Surrogate-model predictions

With surrogate r²SCAN+rVV10, we obtain for tetragonal TiAl(001) on top of rhombohedral RbNdSe<sub>2</sub>(10-14) (remark: this method failed a lab check: work of separation) a work of separation of 1.5 J/m².
Calculations on C2/m TaSb2(20-1) on Fm-3m Rh(100) with surrogate r²SCAN+rVV10 yield a work of separation of 3.3 J/m².
Calculations on tetragonal Ni<sub>2</sub>B(101) on top of tetragonal Bi<sub>2</sub>OS<sub>2</sub>(001) with surrogate r²SCAN+rVV10 (remark: this method failed a lab check: work of separation) yield a work of separation of 1.4 J/m².
Calculations on cubic HfB<sub>12</sub>(100) on top of C49 ZrSi<sub>2</sub>(001) with surrogate r²SCAN+rVV10 yield a work of separation of 2.8 J/m².
With surrogate r²SCAN+rVV10, we obtain for P42/mnm MoO2(001) on P4/mbm YB4(001) a work of separation of 3.6 J/m².
Calculations on tetragonal Y<sub>2</sub>BiO<sub>2</sub>(103) on top of cubic La(100) with surrogate r²SCAN+rVV10 yield a work of separation of 1.7 J/m².
With surrogate r²SCAN+rVV10, we obtain for the VN(001)–Zn(0001) interface (remark: this method has passed no lab check, and failed one on pairs that react) a work of separation of 1.1 J/m².
With surrogate r²SCAN+rVV10, we obtain for P6/mmm YB2(10-11) on P63/mcm Ti5Si3(10-10) a work of separation of 3.4 J/m².
With surrogate r²SCAN+rVV10, we obtain for tetragonal Ti<sub>5</sub>Se<sub>4</sub>(110) on top of hexagonal close-packed Lu(10-10) a work of separation of 1.9 J/m².
With surrogate r²SCAN+rVV10, we obtain for cubic Fe(110) on top of cubic NaCl(100) (remark: this method failed a lab check: work of separation) a work of separation of 0.3 J/m².
Calculations on Pna21 BiInO3(010) on Pbam Ca2SnO4(010) with surrogate r²SCAN+rVV10 yield a work of separation of 1.7 J/m².
With surrogate r²SCAN+rVV10, we obtain for P4/mcc NbTe4(100) on P21/m NbSe3(001) a work of separation of 0.3 J/m².